Formula & Symmetry & Theory & Remark & Result \\
\hline
Ga3O4 & P4_2/mbc & ML-DFT-HSE06 & - & electronic dielectric constant 3.75 \\
Zr3Cu2 & P4/mbm & ML-DFT-r2SCAN & without LO-TO splitting & top zone-centre optical mode 227 1/cm \\
Cu(OH)Br & P21/c & ML-r²SCAN+U+rVV10 & - & predicted energy band gap 1.40 eV \\
HfNi2Si2/aluminum antimonide (110) & - & ML-r²SCAN with HSE06 band edges & this method failed a lab check & electron injection barrier 0.93 eV \\